Estimates, from a fitted model

# ML-estimated Debye temperature θ_D [K]; ML-estimated formation energy [eV/atom]; ML-estimated melting point [kelvin]
Au2O2Pb 149 -0.49 1105
Pd0.92Cu0.08 284 -0.02 1673
CLi2Pt3 220 -0.33 1341
F-43m NiRhVSi 313 -0.55 1689
FeBr1.9Cl0.1 166 -0.9 864
Pnnm Ag2InNa3S4 237 -0.8 1044
RuSi3Y 406 -0.69 1624
Dy6Ga2Ir4Mn2Pd 223 -0.71 1467
BiPdSc 252 -0.9 1522
EuGa9Ge2 245 -0.25 704
B2SrW2 341 -0.15 2262
La0.85Sm0.15H2 344 -0.71 1451
Co4Gd2Mg3Ni3Sc12 278 -0.32 1057
AgPd2Sn 225 -0.45 1331
BNi2Ta 400 -0.47 1789
CeMo2NSi2 419 -0.8 2034
P6_3/mmc BiNa6O 249 -0.78 999
NaPtC2 276 0.07 1271
Au2Ge 161 0.00 815
Ca2Cr3(VN)2 439 -0.64 1721
F-43m AlCuTe3Zn 224 -0.52 1253
AlSn2Zr5 305 -0.65 2001
Fd-3m GdN2 411 -1.0 1903
BaAuO3 243 -1.5 1424
Ir2Mg10Tm 296 -0.27 1170
Pcca MnH6C2S7 238 -0.24 536
InNi2Y2 277 -0.52 1340
V0.41Ta0.59 259 -0.06 2394
ScTe2 225 -1.1 1555
AsAu2Sn 154 -0.10 721
Mn2.69Fe0.6138Ir0.0062Ge 392 -0.16 1384
Mn5Sb4 242 -0.19 1141